ML-r2SCAN with hybrid band edges predicts that the Ge₇Sn–Al₂Mg₂O₅ interface (remark: a learned potential made the glass; this method failed a lab check) has an electron tunneling barrier of 3.03 eV. ML-r2SCAN with hybrid band edges predicts that amorphous Hf0.6Lu0.4O1.8 on Si (remark: a learned potential made the glass; this method failed a lab check) has an electron tunneling barrier of 1.66 eV. ML-r2SCAN with hybrid band edges predicts that the 4H-SiC–N₂Be₂O₇ interface (remark: a learned potential made the glass; this method failed a lab check) has an electron tunneling barrier of 1.68 eV. ML-r2SCAN with hybrid band edges predicts that the 4H-SiC–Nb₀.₈Pr₀.₂O₂.₃ interface (remark: a learned potential made the glass; this method failed a lab check; 4f levels left out) has an electron tunneling barrier of -0.17 eV.